crystal & symmetry & method & distance to the next valence band [eV] \\
\hline
monoclinic Mo2Cs3O8H & C2/m & ML-DFT (r2SCAN) & 0.005 \\
triclinic C24H46Cl2Sb2Pd & P-1 & ML-r2SCAN+rVV10 & 0.096 \\
monoclinic strontium yttrium aluminum sulfide Sr6Y2Al4S15 & P2/c & ML-DFT (r2SCAN) & 0.002 \\
Na3AsSe3 & R3c & ML-DFT (r2SCAN) & 0.002 \\
monoclinic CuBiGe2Se6 & C2/c & ML-DFT (r2SCAN) & 0.047 \\
Sr8As4OF2 & I4/mmm & ML-r2SCAN+rVV10 & 0.001 \\
C2H5N4O3AsCa & P-1 & ML-r2SCAN+rVV10 & 0.008 \\
YCuSeS & Ama2 & ML-DFT (r2SCAN) & 0.013 \\
cubic ordered Mg2Ge0.75Si0.25 & Pm-3m & ML-DFT (r2SCAN) & 0.000 \\
orthorhombic aluminum selenide Al4Se3 & Pnnm & ML-r2SCAN+rVV10 & 0.164 \\
Hg3HfSe2Cl6 & P21/c & ML-r2SCAN+rVV10 & 0.000 \\
triclinic thulium tin oxide Tm2SnO5 & P1 & ML-r2SCAN+rVV10 & 0.054 \\
NaRb2Ca2Br7 & I4/mmm & ML-r2SCAN+rVV10 & 0.001 \\
orthorhombic strontium zinc oxide SrZn2O3 & Immm & ML-DFT (r2SCAN) & 0.448 \\
IrTeAt & C2/m & ML-r2SCAN+rVV10 & 0.380 \\
monoclinic UScBaKH2Cl8 & Cm & ML-r2SCAN+rVV10 & 0.021 \\